Estimates, from a fitted model

# ML-estimated heat of formation [eV per atom]
Rb2AgThCl6: -2.10
Th1.94U0.06AlH2.3: -0.52
Li2USe4: -1.28
YUS3: -2.13
CaPuO3: -3.47
RbPa3S2O12: -2.91
PuTe2: -1.22
NpGePt: -0.85
ThPt2: -1.21
U0.6Np0.4O2: -3.70
As2U3O12 (space group #148): -2.66
Cs2PuBr6: -1.96
Mn51Th14: -0.12
U0.28Te2.72O6: -1.38
ThB5: -0.57
ThLu2: -0.09
AmN2: -1.06
Ac3Hf2I3O7: -3.34
NaTh: 0.12
La6Th2S13: -2.40
ThAl3: -0.42
Pa2CdBr12: -1.47